Output of a DFT surrogate for materials that may not exist (not calculations):

Task: estimate the ML-DFT-r2SCAN result for an amorphous SiO<sub>2</sub>/HfO<sub>2</sub> stack with an oxide layer whose cations are 50% lead and 50% phosphorus (remark: a learned potential made the glass; this method failed a lab check; the HfO2 is largely crystalline).
Answer: threshold voltage shift -0.762 V

Q: What does ML-DFT-r2SCAN give for an amorphous SiO<sub>2</sub>/HfO<sub>2</sub> stack with an oxide layer whose cations are 75% tungsten and 25% calcium (remark: a learned potential made the glass; this method failed a lab check; the HfO2 is largely crystalline)?
A: The threshold voltage shift is -0.373 V.

Q: What does ML-DFT-r2SCAN give for an amorphous SiO<sub>2</sub>/HfO<sub>2</sub> stack with an oxide layer whose cations are 50% indium and 50% thulium (remark: a learned potential made the glass; this method failed a lab check; the HfO2 is largely crystalline)?
A: The threshold voltage shift is -0.167 V.

Q: What does ML-DFT-r2SCAN give for the amorphous SiO<sub>2</sub>/HfO<sub>2</sub> interface with 10.9×10¹⁴ strontium atoms per cm² added as an oxide layer (remark: a learned potential made the glass; this method failed a lab check; the HfO2 is largely crystalline)?
A: The threshold voltage shift is -1.148 V.

Task: estimate the ML-DFT-r2SCAN result for an amorphous SiO<sub>2</sub>/HfO<sub>2</sub> stack with an oxide layer whose cations are 50% lutetium and 50% technetium (remark: a learned potential made the glass; this method failed a lab check; the HfO2 is largely crystalline).
Answer: threshold voltage shift -0.193 V

Q: What does ML-DFT-r2SCAN give for an amorphous SiO<sub>2</sub>/HfO<sub>2</sub> stack with an oxide layer whose cations are 75% thorium and 25% lithium (remark: a learned potential made the glass; this method failed a lab check; the HfO2 is largely crystalline)?
A: The threshold voltage shift is -0.586 V.

Task: estimate the ML-DFT-r2SCAN result for amorphous SiO2/HfO2 with an oxide layer of 50% La and 50% Pm (remark: a learned potential made the glass; this method failed a lab check; the HfO2 is largely crystalline).
Answer: threshold voltage shift -0.608 V

Task: estimate the ML-DFT-r2SCAN result for an amorphous SiO<sub>2</sub>/HfO<sub>2</sub> stack with an oxide layer whose cations are 50% aluminum and 50% bismuth (remark: a learned potential made the glass; this method failed a lab check; the HfO2 is largely crystalline).
Answer: threshold voltage shift -0.355 V

Task: estimate the ML-DFT-r2SCAN result for an amorphous SiO<sub>2</sub>/HfO<sub>2</sub> stack with an oxide layer whose cations are 75% thallium and 25% dysprosium (remark: a learned potential made the glass; this method failed a lab check; the HfO2 is largely crystalline).
Answer: threshold voltage shift -0.998 V

Q: What does ML-DFT-r2SCAN give for an amorphous SiO<sub>2</sub>/HfO<sub>2</sub> stack with an oxide layer whose cations are 50% polonium and 50% radium (remark: a learned potential made the glass; this method failed a lab check; the HfO2 is largely crystalline)?
A: The threshold voltage shift is -1.317 V.

Task: estimate the ML-DFT-r2SCAN result for an amorphous SiO<sub>2</sub>/HfO<sub>2</sub> stack with an oxide layer whose cations are 75% cesium and 25% titanium (remark: a learned potential made the glass; this method failed a lab check; the HfO2 is largely crystalline).
Answer: threshold voltage shift -1.722 V

Q: What does ML-DFT-r2SCAN give for an amorphous SiO<sub>2</sub>/HfO<sub>2</sub> stack with an oxide layer whose cations are 75% dysprosium and 25% tantalum (remark: a learned potential made the glass; this method failed a lab check; the HfO2 is largely crystalline)?
A: The threshold voltage shift is -0.268 V.